## Re3Lu gate on SiO2
ML-r2SCAN results
remark: a learned potential made the glass; this method failed a lab check
effective work function: 3.5 eV

## melt-quenched amorphous (Y2O3)0.481(MgO)0.267(SiO2)0.252
ML-r2SCAN results
remark: a learned potential made the glass
estimated gap with tail states: 4.2 eV

## body-centered cubic strontium, (211) slab
ML-r2SCAN results
surface energy: 0.4 J/m²

## melt-quenched amorphous Ge26As45Sb29 (at.%)
ML-r2SCAN results
remark: a learned potential made the glass
static dielectric constant: 26

## lithium bismuth oxide LiBiO2 (P2_1/c)
ML-r2SCAN results
shear modulus: 21 GPa

## melt-quenched amorphous Ge32Si15S53 (at.%)
ML-r2SCAN+D3 results
remark: a learned potential made the glass
estimated gap without tail states: 1.9 eV

## Mg2In2Te5 (C2), Li on Mg's site
ML-DD-RSH-CAM results
remark: further charges may be stable
transition level above valence band (0/-1): 0.3 eV

## Au(111) on top of La2SiO5(100)
ML-r2SCAN+rVV10 with HSE06 band edges results
electron barrier: 3.8 eV

## Cu2CdSiTe4(110) on top of Ge(100), fit 3
ML-r2SCAN+rVV10 results
remark: this method failed a lab check
work of separation: 1.0 J/m²

## platinum containing dissolved carbon at 600 kelvin
ML-r2SCAN results
free energy of segregation to grain boundaries: -0.4 eV

## lanthanum iron germanide La3Fe4Ge4 (Immm), neutral vacancy on the La sublattice, La-rich limit
ML-r2SCAN results
formation energy: 3.4 eV

## europium zinc chloride EuZnCl4 (I4_1/a)
ML-r2SCAN results
electronic permittivity: 3.5